Rough figures, taken from calculations and perturbed at random

Within approximate HSE06, Pd migration by the interstitial mechanism in Al2O3 (space group C2/m) (θ-phase, charge +2) is found to have a migration barrier along [0 1 0] of 1.38 eV. Within approximate HSE06, In on Zn's site next to a vacancy of O in wurtzite ZnO (space group P63mc) is found to have an ε(+1/+3) − Ev of 1.02 eV. A carbon monovacancy next to a scandium atom occupying a silicon lattice site in 4H-silicon carbide was studied in approximate HSE06, where its ε(0/+1) − Ev equals 1.64 eV. A sulfur atom occupying an oxygen lattice site next to a lanthanum atom occupying a hafnium lattice site in monoclinic hafnium oxide was studied in approximate HSE06 (remark: the host may rearrange around La_Hf–S_O(+3); a level of La_Hf–S_O may be missing), where its ε(+1/+3) − Ev equals 1.77 eV.